Estimates, from a fitted model

For each compound: ML-estimated bulk modulus [gigapascals]; ML-estimated volume per atom [Å³ per atom]
Ge(Mo3Se4)2 55 21
K2Ag9Sb3O13 75 15.0
K3Sb2H3Br12 11.0 30
Fe1.1Mg0.9SiO4 (Fd-3m, cubic) 183 9.8
Ni13N2 215 10.3
V2Pr2O7 159 12.2
Cs3AlGePbO7 47.4 18.9
Tb2Te3 54 31
Pd3Mg2O2 141 12.7
MnLa 39.9 26
Mn6DyCa3Sb7 43.1 26
Cr3B2 270 9.3
CuRuBr6 12.8 28
WCa4SN6 84 15.5
BaSb6 26.7 34
MnBaO6S2 43.8 14.6